Estimated by a model fitted to DFT

α-aluminum oxide (R$\bar{3}$c, rhombohedral), defect pair of C replacing Al and Sn replacing Al (CAl–SnAl) by surrogate HSE06 hybrid DFT → binding energy (positive if they attract) (C_Al(+1) + Sn_Al(+1) → C_Al–Sn_Al(+2)) 0.37 eV
monoclinic HfO2 (P21/c), interstitial Li next to interstitial N by ML-estimated HSE06 hybrid DFT → binding energy (positive if they attract) (Li_i(+1) + N_i(+3) → Li_i–N_i(+4)) -0.15 eV
AlN (aluminum nitride), defect pair of C replacing Al and a Li interstitial (C$_\text{Al}$–Li$_\text{i}$) by ML-predicted HSE06 hybrid DFT → binding energy (positive if they attract) (Fermi level at the valence band's top) 0.05 eV
4H-silicon carbide, defect pair of Ti replacing Si and a vanadium interstitial by ML-estimated HSE06 hybrid DFT → binding energy (positive if they attract) (Ti_Si(0) + vanadium_i(0) → Ti_Si–vanadium_i(0)) 1.07 eV
GaN (gallium(III) nitride), nitrogen divacancy (VN–VN) by ML-HSE06 hybrid DFT → binding energy (positive if they attract) (v_N(0) + v_N(+1) → v_N–v_N(+1)) 0.46 eV
β-gallium(III) oxide, defect pair of In replacing Ga and Zn replacing Ga (InGa–ZnGa) by ML-HSE06 hybrid DFT → binding energy (positive if they attract) (In_Ga(0) + Zn_Ga(-1) → In_Ga–Zn_Ga(-1)) 0.02 eV
ZnO (zinc(II) oxide), defect pair of F replacing O and interstitial O (F$_\text{O}$–O$_\text{i}$) by ML-HSE06 hybrid DFT → binding energy (positive if they attract) (between neutral defects) 0.17 eV
monoclinic zirconium dioxide (P2$_{1}$/c, monoclinic), defect pair of B replacing Zr and In replacing Zr (BZr–InZr) by ML-estimated HSE06 hybrid DFT → binding energy (positive if they attract) (between neutral defects) 1.22 eV
Si (silicon), defect pair of a substitutional Sb impurity and a substitutional Se impurity (SbSi–SeSi) by ML-HSE06 hybrid DFT → binding energy (positive if they attract) (between neutral defects) 0.78 eV
alpha-quartz SiO2 (P3221), C on O's site next to Te on O's site by estimated HSE06 hybrid DFT → binding energy (positive if they attract) (C_O(+2) + Te_O(+1) → C_O–Te_O(+3)) 1.13 eV